# Estimates from a network trained on simulations for real and hypothetical materials (not simulated directly)

With ML-DFT-r2SCAN, we obtain for a crystalline Al3Re electrode on a-ZrO2, interfacial oxygen 7 nm⁻² (remark: a learned potential made the glass; this method failed a lab check) an effective workfunction Φ_eff of 3.60 eV. With ML-DFT-r2SCAN, we obtain for a crystalline Zr3CrN4 electrode on a-Al2O3 (remark: a learned potential made the glass; this method failed a lab check) an effective workfunction Φ_eff of 3.22 eV. Calculations on a largely disordered BeTi electrode on a-Al2O3, interfacial oxygen 7 nm⁻² with ML-DFT-r2SCAN (remark: a learned potential made the glass; this method failed a lab check) yield an effective workfunction Φ_eff of 3.69 eV. With ML-DFT-r2SCAN, we obtain for an Ir3Ba electrode on a-Al2O3 (remark: a learned potential made the glass; this method failed a lab check) an effective workfunction Φ_eff of 3.45 eV.